Machine-learning estimates for materials that may not exist (not first-principles results)

Calculations on a tin-on-bismuth substitution in Ge$_{8}$Bi$_{2}$Se$_{2}$S$_{9}$ [R3m] (under the most favorable growth conditions for the defect) with ML-r²SCAN+rVV10 with HSE06 band edges (remark: further charges may be stable) yield a formation energy with Fermi level at valence band top (charge 0) of 0.41 eV.
With ML-r²SCAN with HSE06 band edges, we obtain for a missing fluorine atom in Sr$_{2}$GaN$_{2}$F [Pnma] (under the most favorable growth conditions for the defect) (remark: further charges may be stable) a formation energy with Fermi level at valence band top (charge 0) of 0.82 eV.
With ML-r²SCAN with HSE06 band edges, we obtain for a selenium-on-antimony substitution in half-Heusler ZrRhSb (under the most favorable growth conditions for the defect) (remark: further charges may be stable) a formation energy with Fermi level at valence band top (charge 0) of 1.74 eV.
Calculations on an yttrium-on-boron antisite defect in Y$_{3}$B$_{5}$O$_{12}$ [Ia$\bar{3}$d] (under the most favorable growth conditions for the defect) with ML-r²SCAN with HSE06 band edges (remark: further charges may be stable) yield a formation energy with Fermi level at valence band top (charge 0) of 2.50 eV.
Calculations on an iron-on-silicon substitution in SiSeS [C2/m] (under the most favorable growth conditions for the defect) with ML-r²SCAN+rVV10 with HSE06 band edges (remark: further charges may be stable) yield a formation energy with Fermi level at valence band top (charge 0) of 1.34 eV.
With ML-r²SCAN with HSE06 band edges, we obtain for a vanadium-on-oxygen substitution in lanthanum oxyfluoride (LaOF) [P4/nmm] (under the most favorable growth conditions for the defect) (remark: further charges may be stable) a formation energy with Fermi level at valence band top (charge 0) of 2.42 eV.
Calculations on an iodine-on-tellurium substitution in magnesium ditelluride (MgTe$_{2}$) [Pa$\bar{3}$] (under the most favorable growth conditions for the defect) with ML-r²SCAN+rVV10 with HSE06 band edges (remark: further charges may be stable) yield a formation energy with Fermi level at valence band top (charge 0) of 1.28 eV.
With ML-r²SCAN with HSE06 band edges, we obtain for a barium-on-cesium substitution in Cs$_{3}$BiS$_{4}$ [Pnma] (under the most favorable growth conditions for the defect) (remark: further charges may be stable) a formation energy with Fermi level at valence band top (charge 0) of 1.11 eV.
With ML-r²SCAN with HSE06 band edges, we obtain for interstitial Au in CaAu2F8 [P21/c] (in the growth that favours it most) (remark: further charges may be stable) a formation energy with Fermi level at valence band top (charge 0) of 2.48 eV.
With ML-r²SCAN with HSE06 band edges, we obtain for a silicon-on-bismuth substitution in bismuth oxide (Bi$_{2}$O$_{3}$) [Pccn] (under the most favorable growth conditions for the defect) (remark: further charges may be stable) a formation energy with Fermi level at valence band top (charge 0) of 3.22 eV.
Calculations on an aluminum-on-germanium substitution in Cu$_{2}$ZnGeTe$_{3}$S [Cm] (under the most favorable growth conditions for the defect) with ML-r²SCAN+rVV10 with HSE06 band edges (remark: further charges may be stable) yield a formation energy with Fermi level at valence band top (charge 0) of 0.77 eV.
With ML-r²SCAN with HSE06 band edges, we obtain for N on Se's site in Na3LiSe2 [Ibam] (in the growth that favours it most) (remark: further charges may be stable) a formation energy with Fermi level at valence band top (charge 0) of 2.44 eV.
Calculations on a germanium-on-carbon substitution in CoC$_{5}$N$_{5}$ [I4$_{1}$cd] (under the most favorable growth conditions for the defect) with ML-r²SCAN+rVV10 with HSE06 band edges (remark: further charges may be stable) yield a formation energy with Fermi level at valence band top (charge 0) of 2.18 eV.
With ML-r²SCAN with HSE06 band edges, we obtain for an arsenic-on-aluminum antisite defect in ordered Ga$_{0.5}$Al$_{0.5}$As [R3m] (under the most favorable growth conditions for the defect) (remark: further charges may be stable) a formation energy with Fermi level at valence band top (charge 0) of 1.73 eV.
With ML-r²SCAN+rVV10 with HSE06 band edges, we obtain for a zinc-on-antimony antisite defect in Sr$_{2}$ZnSb$_{2}$ [Ibam] (under the most favorable growth conditions for the defect) (remark: further charges may be stable) a formation energy with Fermi level at valence band top (charge 0) of 2.03 eV.
With ML-r²SCAN with HSE06 band edges, we obtain for a cobalt-on-tantalum substitution in M-type holmium tantalate (under the most favorable growth conditions for the defect) (remark: further charges may be stable) a formation energy with Fermi level at valence band top (charge 0) of 2.58 eV.
Calculations on an oxygen-on-antimony substitution in PtSi$_{3}$Sb$_{2}$ [P1] (under the most favorable growth conditions for the defect) with ML-r²SCAN with HSE06 band edges (remark: further charges may be stable) yield a formation energy with Fermi level at valence band top (charge 0) of 3.31 eV.
Calculations on a boron-on-silicon substitution in Fe$_{2}$TiSi [Fm$\bar{3}$m] (under the most favorable growth conditions for the defect) with ML-r²SCAN with HSE06 band edges (remark: further charges may be stable) yield a formation energy with Fermi level at valence band top (charge 0) of 3.01 eV.
Calculations on Ba on S's site in BaV3NS4 [Pmmn] (in the growth that favours it most) with ML-r²SCAN with HSE06 band edges (remark: further charges may be stable) yield a formation energy with Fermi level at valence band top (charge 0) of 4.39 eV.
Calculations on a nitrogen-on-antimony substitution in α-magnesium antimonide (under the most favorable growth conditions for the defect) with ML-r²SCAN+rVV10 with HSE06 band edges (remark: further charges may be stable) yield a formation energy with Fermi level at valence band top (charge 0) of 1.52 eV.
Calculations on an aluminum-on-germanium substitution in ordered GeSe$_{0.75}$S$_{0.25}$ [P$\bar{1}$] (under the most favorable growth conditions for the defect) with ML-r²SCAN+rVV10 with HSE06 band edges (remark: further charges may be stable) yield a formation energy with Fermi level at valence band top (charge 0) of 1.70 eV.
With ML-r²SCAN+rVV10 with HSE06 band edges, we obtain for an interstitial hydrogen atom in Ag$_{2}$CdGeSe$_{4}$ [I$\bar{4}$2m] (under the most favorable growth conditions for the defect) (remark: further charges may be stable) a formation energy with Fermi level at valence band top (charge 0) of 1.63 eV.
Calculations on a missing lithium atom in LiSbAsP [Pccn] (under the most favorable growth conditions for the defect) with ML-r²SCAN with HSE06 band edges (remark: further charges may be stable) yield a formation energy with Fermi level at valence band top (charge 0) of 1.32 eV.
With ML-r²SCAN with HSE06 band edges, we obtain for Ti vacancy in Mg3Zr3TiO11 [P-1] (in the growth that favours it most) (remark: further charges may be stable) a formation energy with Fermi level at valence band top (charge 0) of 6.31 eV.
Calculations on Mg on Ca's site in CaZrV2O8 [I-4m2] (in the growth that favours it most) with ML-r²SCAN with HSE06 band edges (remark: further charges may be stable) yield a formation energy with Fermi level at valence band top (charge 0) of 0.59 eV.
Calculations on a silicon-on-gallium substitution in ordered GaSb$_{0.75}$As$_{0.25}$ [I$\bar{4}$2m] (under the most favorable growth conditions for the defect) with ML-r²SCAN+rVV10 with HSE06 band edges (remark: further charges may be stable) yield a formation energy with Fermi level at valence band top (charge 0) of 1.15 eV.
Calculations on a calcium-on-tellurium substitution in gallium telluride (GaTe) [C2/m] (under the most favorable growth conditions for the defect) with ML-r²SCAN+rVV10 with HSE06 band edges (remark: further charges may be stable) yield a formation energy with Fermi level at valence band top (charge 0) of 2.55 eV.
With ML-r²SCAN+rVV10 with HSE06 band edges, we obtain for an erbium-on-indium substitution in Sc$_{2}$In$_{2}$Te$_{3}$Se$_{3}$ [P1] (under the most favorable growth conditions for the defect) (remark: further charges may be stable) a formation energy with Fermi level at valence band top (charge 0) of 1.14 eV.
With ML-r²SCAN with HSE06 band edges, we obtain for Sr on Zn's site in SrZnSi2O6 [C2/c] (in the growth that favours it most) (remark: further charges may be stable) a formation energy with Fermi level at valence band top (charge 0) of 1.56 eV.
Calculations on a magnesium-on-copper substitution in CuGa$_{2}$AsTe$_{2}$ [I$\bar{4}$m2] (under the most favorable growth conditions for the defect) with ML-r²SCAN+rVV10 with HSE06 band edges (remark: further charges may be stable) yield a formation energy with Fermi level at valence band top (charge 0) of 1.17 eV.
With ML-r²SCAN with HSE06 band edges, we obtain for a boron-on-silicon antisite defect in ScSiBO$_{5}$ [P3$_{1}$] (under the most favorable growth conditions for the defect) (remark: further charges may be stable) a formation energy with Fermi level at valence band top (charge 0) of 1.76 eV.
Calculations on a gadolinium-on-barium substitution in dibarium silicide (Ba$_{2}$Si) [Pnma] (under the most favorable growth conditions for the defect) with ML-r²SCAN with HSE06 band edges (remark: further charges may be stable) yield a formation energy with Fermi level at valence band top (charge 0) of 0.07 eV.